Estimates, from a fitted model

Columns: ML-estimated elastic constant C12 [gigapascals]; ML-estimated bulk modulus [GPa]; ML-estimated formation enthalpy [eV/atom]; ML-estimated volume per atom [Å³]
Ba₄Hf₃Si₂O₁₄ = 87 130 -3.59 14.68
europium tantalate = 74 170 -3.44 12.57
strontium bromate = 22.7 32 -0.82 16.37
TmRh₂B₂C = 175 220 -0.61 11.95
PrFeCo₃B = 110 150 -0.28 13.20
RbSrZnF₅ = 33.6 46 -3.31 15.86
YNi2Ga2Si = 77 120 -0.68 15.43
MnGaAu2 (Fm-3m) = 113 120 -0.25 16.09